Machine-learning estimates, not calculations

| Compound | Method | Remark | Result |
|---|---|---|---|
| Ni$_3$Si(111) on a PdCoO$_2$(01-15) substrate | ML-estimated r²SCAN+rVV10 | - | interface separation energy 2.77 J m-2 |
| Ni$_2$In$_3$(01-11) on a Ti$_5$Si$_3$(0001) substrate | ML-estimated r²SCAN+rVV10 | - | interface separation energy 2.83 J m-2 |
| YB$_2$(10−11) with an Y(0001) overlayer | ML-estimated r²SCAN+rVV10 | this method has passed no lab check, and failed one on pairs that react | work of interfacial separation per unit area 2.57 J m-2 |
| HoRh(110) on a GaAs(100) substrate | ML-estimated r²SCAN+rVV10 | this method failed a lab check: work of separation | interface separation energy 2.29 J m-2 |
| CuAl(11-2) on a Sr$_3$P$_2$O$_8$(01-15) substrate | ML-estimated r²SCAN+rVV10 | this method failed a lab check: work of separation | interface separation energy 1.08 J m-2 |
| P-6m2 WC(10-10) on P6/mmm YbSi2(11-21) | ML-estimated r²SCAN+rVV10 | - | interface separation energy 3.04 J m-2 |
| CaZnF$_4$(101) on an InGaN$_2$(100) [wurtzite (11-20)] substrate | ML-estimated r²SCAN+rVV10 | - | interface separation energy 1.37 J m-2 |
| W$_2$C(111) with an In(101) overlayer | ML-estimated r²SCAN+rVV10 | this method has passed no lab check, and failed one on pairs that react | work of interfacial separation per unit area 2.35 J m-2 |
| HoTl(110) on an Au$_2$O$_3$(010) substrate | ML-estimated r²SCAN+rVV10 | this method failed a lab check: work of separation | interface separation energy 4.88 J m-2 |
| LaMg(110) on an AuZn(110) substrate | ML-estimated r²SCAN+rVV10 | - | interface separation energy 2.51 J m-2 |
| Mo(110) on a CuAu(101) substrate | ML-estimated r²SCAN+rVV10 | - | interface separation energy 3.61 J m-2 |
| PtGe$_2$(110) on a Pt$_2$B(10-10) substrate | ML-estimated r²SCAN+rVV10 | - | interface separation energy 2.22 J m-2 |
| Pm-3m VIr3(110) on Ibam V6Si5(011) | ML-estimated r²SCAN+rVV10 | - | interface separation energy 4.83 J m-2 |
| PdCu$_3$(100) on an InBi(001) substrate | ML-estimated r²SCAN+rVV10 | - | interface separation energy 1.57 J m-2 |
| Cmcm HfGe2(010) on Pnma Ba3GeO(010) | ML-estimated r²SCAN+rVV10 | this method failed a lab check: work of separation | interface separation energy 1.18 J m-2 |
| Pm-3m MgPd(110) on I4/mmm TaNi2(001) | ML-estimated r²SCAN+rVV10 | - | interface separation energy 3.25 J m-2 |